# A fitted model's guesses for possibly hypothetical materials (not simulated directly)

Calculations on Al1 K1 Mg2 Se4 (space group I-42m) with ML-r2SCAN+rVV10 and r2SCAN yield a largest harvesting figure of 0.95 GPa.

With ML-r²SCAN, we obtain for Be2 O7 Pr2 Si1 (space group P-42_1m) a largest harvesting figure of 1.91 GPa.

With ML-r2SCAN+rVV10 and r2SCAN, we obtain for CdMgTeS (space group R3m) a largest harvesting figure of 0.56 GPa.

Calculations on F8 O1 W2 (space group P1) with ML-r2SCAN+U+rVV10 and HSE06 yield a largest harvesting figure of 0.53 GPa.

Calculations on ZnAg2TiSe3S (space group P1) with ML-r2SCAN+rVV10 and r2SCAN yield a largest harvesting figure of 1.17 GPa.

With ML-r²SCAN, we obtain for Nb1 O5 V1 (space group P2_12_12_1) a largest harvesting figure of 0.99 GPa.

With ML-r2SCAN+U and HSE06, we obtain for Ga5 O14 Sr3 Te1 Ti1 (space group Iba2) a largest harvesting figure of 3.70 GPa.

With ML-r²SCAN, we obtain for La3AgGeS7 (space group P63) a largest harvesting figure of 2.61 GPa.

With ML-r2SCAN+rVV10 and r2SCAN, we obtain for Sc4Bi4Te9S3 (space group P1) a largest harvesting figure of 0.85 GPa.

Calculations on Al1 Ba1 Bi1 Mg1 O6 (space group P1) with ML-r2SCAN+U and HSE06 yield a largest harvesting figure of 2.56 GPa.

Calculations on Ag2 O4 Zn1 Zr1 (space group I-4) with ML-r²SCAN yield a largest harvesting figure of 3.08 GPa.

With ML-r²SCAN, we obtain for Cl13 F7 Sb4 (space group P1) a largest harvesting figure of 0.30 GPa.

With ML-r²SCAN, we obtain for BaYZnNbO6 (space group P1) a largest harvesting figure of 5.23 GPa.

Calculations on Ga1 Ge1 Li1 (space group F-43m) with ML-r²SCAN yield a largest harvesting figure of 0.74 GPa.

With ML-r2SCAN+rVV10 and r2SCAN, we obtain for Ag1 Bi1 La4 S8 (space group R3m) a largest harvesting figure of 0.90 GPa.